Surrogate-model predictions

Task: estimate the ML-r²SCAN+rVV10 result for P4/mmm TiAl(101) on F-43m DyNiSb(110) (remark: this method failed a lab check: work of separation).
Answer: ideal work of separation (W_sep) 2.5 J/m2

Q: What does ML-r²SCAN+rVV10 give for hexagonal MoS₂(0001)/cubic BP(111)A?
A: The ideal work of separation (W_sep) is 1.04 J/m2.

Task: estimate the ML-r²SCAN+rVV10 result for SiO₂(001) (α-cristobalite structure) with an Al(001) overlayer (remark: this method failed a lab check: a work of adhesion's change between two substrates).
Answer: separation work 1.81 J/m2

Q: What does ML-r²SCAN+rVV10 give for hexagonal GaS(0001)/rhombohedral CaCO₃(213̄4)?
A: The ideal work of separation (W_sep) is 0.22 J/m2.

Q: What does ML-r²SCAN+rVV10 give for P6/mmm ThNi2(0001) on Pnma Sr3GeO(100) (remark: this method failed a lab check: work of separation)?
A: The ideal work of separation (W_sep) is 1.83 J/m2.

Task: estimate the ML-r²SCAN+rVV10 result for Al3Sc(111) on KBr(001) (rock salt structure) (remark: this method failed a lab check: a work of adhesion's change between two substrates).
Answer: separation work 0.35 J/m2

Task: estimate the ML-r²SCAN+rVV10 result for monoclinic Ta₆S(001)/fluorite-type NiSi₂(111).
Answer: ideal work of separation (W_sep) 4.16 J/m2

Task: estimate the ML-r²SCAN+rVV10 result for hexagonal Ti₂AlC(0001)/orthorhombic CaH₂(001) (remark: this method failed a lab check: work of separation).
Answer: ideal work of separation (W_sep) 1.77 J/m2

Task: estimate the ML-r²SCAN+rVV10 result for cubic CoSi₂(110)/orthorhombic Nb₂B₃(010).
Answer: ideal work of separation (W_sep) 4.09 J/m2

Q: What does ML-r²SCAN+rVV10 give for rhombohedral LiPb(011̄2)/half-Heusler TaRuSb(110) (remark: this method failed a lab check: work of separation)?
A: The ideal work of separation (W_sep) is 1.76 J/m2.

Q: What does ML-r²SCAN+rVV10 give for Pnma NiGe(101) on P6/mmm YCu5(10-10)?
A: The ideal work of separation (W_sep) is 2.94 J/m2.

Q: What does ML-r²SCAN+rVV10 give for cubic Nb₃Sn(111)/cubic SnTe(111) (remark: this method failed a lab check: work of separation)?
A: The ideal work of separation (W_sep) is 2.24 J/m2.

Task: estimate the ML-r²SCAN+rVV10 result for orthorhombic Ca₃GeO(121)/rhombohedral MgAl₂Se₄(0001).
Answer: ideal work of separation (W_sep) 0.47 J/m2

Q: What does ML-r²SCAN+rVV10 give for hcp Lu(101̄0)/trigonal MgAl₂C₂(0001) (remark: this method failed a lab check: work of separation)?
A: The ideal work of separation (W_sep) is 2.22 J/m2.

Q: What does ML-r²SCAN+rVV10 give for orthorhombic ZrGe₂(010)/fcc Rh(111)?
A: The ideal work of separation (W_sep) is 4.1 J/m2.

Q: What does ML-r²SCAN+rVV10 give for Im-3m Li(111) on Fm-3m Cu(111)?
A: The ideal work of separation (W_sep) is 1.96 J/m2.

Q: What does ML-r²SCAN+rVV10 give for P42/mnm GeO2(101) on P212121 GeF2(101)?
A: The ideal work of separation (W_sep) is 0.8 J/m2.

Task: estimate the ML-r²SCAN+rVV10 result for rock-salt InTe(100)/pyrite-type PdAs₂(100).
Answer: ideal work of separation (W_sep) 1.01 J/m2

Q: What does ML-r²SCAN+rVV10 give for tetragonal SrGa₄(101)/tetragonal CoSn₂(101)?
A: The ideal work of separation (W_sep) is 1.48 J/m2.

Task: estimate the ML-r²SCAN+rVV10 result for tetragonal TiH₂(112)/hexagonal Ti₂AlC(0001).
Answer: ideal work of separation (W_sep) 3.06 J/m2

Task: estimate the ML-r²SCAN+rVV10 result for Cmcm YGe(010) on P42/mnm RuO2(101).
Answer: ideal work of separation (W_sep) 3 J/m2

Task: estimate the ML-r²SCAN+rVV10 result for I4/mcm Ta2Ni(211) on R-3m B6As(10-11) (remark: this method failed a lab check: work of separation).
Answer: ideal work of separation (W_sep) 4.17 J/m2

Q: What does ML-r²SCAN+rVV10 give for cubic ZrO₂(111)/rhombohedral SmSI(0001)?
A: The ideal work of separation (W_sep) is 0.18 J/m2.

Task: estimate the ML-r²SCAN+rVV10 result for η′-Cu₆Sn₅(100)/monoclinic TaSe₃(001).
Answer: ideal work of separation (W_sep) 0.82 J/m2